Estimated by a model fitted to DFT

Compound	Symmetry	System	Method	Result
zinc-blende BN	-	Ni_i defect next to substitutional O on the N site	surrogate HSE06	binding energy associated with O_N(0) + Ni_i(0) → O_N–Ni_i(0) 1.82 eV
corundum (Al2O3)	-	Fe on Al's site next to a vacancy of O	surrogate HSE06	binding energy (positive if they attract) (Fe_Al(-2) + v_O(-1) → Fe_Al–v_O(-3)) 1.74 eV
α-SnO	P4/nmm	K on Sn's site next to interstitial Li	surrogate HSE06	complex binding energy with E_F at the valence band's top 0.37 eV
Si-I	-	K at an interstitial site next to a vacancy on the Si sublattice	ML-HSE06	binding energy evaluated at the conduction band's bottom 1.59 eV
crystalline InGaZnO4, with Ga and Zn ordered in rows	-	Mn_In-Se_O pair	ML-HSE06	binding energy (positive if they attract) (Fermi level at mid-gap) 0.25 eV
wurtzite BeO	-	Fe_Be substitutional defect immediately neighbouring Ge at a site normally held by Be	surrogate HSE06	reaction energy gain for Fe_Be(+1) + Ge_Be(+2) → Fe_Be–Ge_Be(+3) -1.54 eV
alpha-quartz SiO2	P3221	nearest-neighbor pair of scandium in place of one silicon atom and a Mg_Si substitution	surrogate HSE06	binding energy (positive if they attract) (Mg_Si(0) + Sc_Si(-1) → Mg_Si–Sc_Si(-1)) 1.7 eV
zircon-type HfSiO4	-	Na_Si substitution next to Zn on the Si site	estimated HSE06	binding energy (positive if they attract) (Na_Si(0) + Zn_Si(-1) → Na_Si–Zn_Si(-1)) 1.05 eV
zinc-blende ZnS	-	one Zn atom in an interstitial position with Mo at a site normally held by Zn as its nearest neighbour	surrogate HSE06	binding energy (positive if they attract) (Mo_Zn(0) + Zn_i(+2) → Mo_Zn–Zn_i(+2)) 0.72 eV
wurtzite GaN	P63mc	complex of the Ga vacancy and a Ga vacancy	ML-HSE06	defect-pair binding energy for v_Ga(-2) + v_Ga(-2) → v_Ga–v_Ga(-4) -0.75 eV
wurtzite AlN	P63mc	Zn_Al-K_i pair	surrogate HSE06	binding energy (positive if they attract) (between neutral defects) 5.56 eV
zinc-blende GaAs	-	Ga occupying one As site and the C_As substitutional defect on neighbouring sites	ML-estimated HSE06	binding energy (positive if they attract) (C_As(-1) + Ga_As(-2) → C_As–Ga_As(-3)) -0.47 eV